None of the values below was calculated or measured; each is a machine-learned estimate of what the named method would yield. Some random noise has been added.

If surrogate r2SCAN is used for Hf at an interstitial site where TaNi$_2$ meets Si (111) (remark: an idealized interface), the resulting interface segregation energy (referenced to the dopant inside the semiconductor, negative if the best interface site attracts it) is -2.2 eV.
Surrogate HSE06 | Ni in an interstitial position neighboring vanadium in an interstitial position in bromellite (BeO) | binding energy (positive if they attract) (between neutral defects) | about 1.4 eV
Note that the surrogate r²SCAN+rVV10 relaxed separation energy per unit area for Bi (0001) on MgB-ended aluminium diboride-type MgB$_2$ (10$\bar{1}$4) with F at an areal density of 11.7 nm^-2 between them (remark: this method has passed no lab check, and failed one on pairs that react) is about 0.3 J m-2.
Density functional theory with surrogate r2SCAN puts the segregation energy (negative when the best interface site is more stable than a site inside the semiconductor) for the Nb interstitial at an interface site in the Zr$_3$In (relaxed from COD 1539279)/Si (100) stack (remark: an idealized interface) at about -2.37 eV.
[surrogate HSE06] The trap binding energy (last interstitial only, all species neutral, positive if trapped) for a vacancy decorated with three N on adjacent substitutional sites in Ge with the F_i defect attached is 2.79 eV.
Result for copper replacing zinc paired with palladium in an interstitial position (Cu_Zn–Pd_i) in ZnTe (F-43m), surrogate HSE06 level, Eb for neutral defects (positive = bound): about 1.94 eV.
The short answer is that the surrogate HSE06 binding energy of the complex (neutral pair from neutral constituents, positive = bound) for the Zn–N complex (Zn_C–N_C) in diamond (C) is about 5.7 eV.
